Formula & Symmetry & System & Theory & Remark & Result \\
\hline
FeRhCu2 & I-4m2 & - & ML-DFT-r2SCAN & without LO-TO splitting & highest phonon wavenumber at q = 0 (without LO–TO splitting) 259 cm-1 \\
Ag$_{2}$HgGeSe$_{4}$ & Pc & lanthanum incorporated on the germanium sublattice (La$_{Ge}$) & ML-r2SCAN with HSE06 band edges & further charges may be stable & E(-1/0) - E$_{VBM}$ 0.14 eV \\
a-Si$_{0.87}$Al$_{0.05}$Ba$_{0.04}$B$_{0.04}$O$_{0.938}$N$_{0.652}$ & - & - & ML-r2SCAN+rVV10 & a learned potential made the glass & per-atom formation energy -2.10 eV per atom \\
Sc$_{6}$AsS$_{5}$ & C2/m & - & ML-DFT-r2SCAN & - & ω$_{p}$ 4.72 eV \\
niobium iron antimonide & Pnma & - & ML-DFT-r2SCAN & - & ΔE$_{f}$ 0.02 eV per atom \\
a-Ge$_{53}$Te$_{32}$Se$_{15}$ & - & - & ML-r2SCAN+rVV10 & a learned potential made the glass & tensile modulus 32.3 GPa \\
ScCu$_{2}$Ga$_{2}$ & I4/mmm & - & ML-r2SCAN+rVV10 & - & shear modulus 36.2 GPa \\
Sr4Ca3Fe8CuO20 & Cc & - & ML-r2SCAN+U & - & shear modulus 49 GPa \\